Surrogate-model predictions

According to ML-predicted HSE06, interstitial Co next to interstitial N in monoclinic HfO2 (P21/c) (remark: shallow levels aren't counted) has a transition level above valence band (+2/+1) of 2.11 eV. According to ML-predicted r2SCAN, Pt migration by the interstitial mechanism in LaAlO3 (R-3c) (rhombohedral, charge +2) has a migration barrier of 2.37 eV. At the ML-estimated HSE06 level, As on B's site next to interstitial O in cubic BAs (F-43m) shows a binding energy (positive if they attract) (As_B(+2) + O_i(0) → As_B–O_i(+2)) of 0.11 eV. At the surrogate HSE06 level, a N–Li defect pair (N(O)–Li(Mg)) in periclase (MgO) (remark: shallow levels aren't counted) shows a transition level above valence band (0/-1) of 1.74 eV. At the ML-predicted HSE06 level, a F–Ta defect pair (F(i)–Ta(Mo)) in molybdenite (MoS2) (P63/mmc) shows a binding energy (positive if they attract) (Fermi level at the valence band's top) of 0.05 eV. At the estimated HSE06 level, a F–Nb defect pair (F(i)–Nb(Si)) in low quartz (SiO2) shows a binding energy (positive if they attract) (Nb_Si(+1) + F_i(-1) → Nb_Si–F_i(0)) of 2.06 eV. At the ML-estimated HSE06 level, a Mn–P defect pair (Mn(i)–P(Si)) in 4H-SiC (P63mc) shows a binding energy (positive if they attract) (Fermi level at the conduction band's bottom) of 0.74 eV. At the ML-predicted HSE06 level, a vacancy–P defect pair (Va(Zr)–P(Hf)) in ordered Hf0.5Zr0.5O2 (Pc) (an ordered alloy) shows a binding energy (positive if they attract) (P_Hf(+1) + v_Zr(-4) → P_Hf–v_Zr(-3)) of 1.68 eV. According to ML-predicted HSE06, Va(Se)-mediated As(Se) diffusion in zinc-blende ZnSe (F-43m) (-1 charge state) has a migration barrier of 2.43 eV. At the ML-predicted HSE06 level, an O–Mn defect pair (O(i)–Mn(i)) in monoclinic ZrO2 (P21/c) shows a binding energy (positive if they attract) (Mn_i(+2) + O_i(-2) → Mn_i–O_i(0)) of 1.38 eV. At the ML-HSE06 level, a silicon divacancy (Va(Si)–Va(Si)) in HfSiO4 (I41/amd) shows a binding energy (positive if they attract) (Fermi level at the conduction band's bottom) of -2.92 eV. At the ML-HSE06 level, a vacancy–Sn defect pair (Va(Si)–Sn(Si)) in zinc-blende Si0.5Ge0.5 (an ordered alloy) shows a binding energy (positive if they attract) (Fermi level at mid-gap) of 0.22 eV. According to ML-HSE06, an Y–As defect pair (Y(Al)–As(N)) in 2H-AlN (remark: shallow levels aren't counted) has a transition level above valence band (+2/+1) of 1.02 eV. According to surrogate HSE06, Al on In's site next to Li on In's site in bixbyite In2O3 (Ia-3) (remark: shallow levels aren't counted) has a transition level below conduction band (0/-1) of 1.5 eV. At the surrogate r2SCAN level, Va(Ni)-mediated La(Ni) diffusion in fcc Ni (Fm-3m) shows a migration barrier of 1.66 eV. At the estimated HSE06 level, Ag on Si's site next to F on N's site in Si2N2O (Cmc21) shows a binding energy (positive if they attract) (Ag_Si(-2) + F_N(+1) → Ag_Si–F_N(-1)) of 4.12 eV.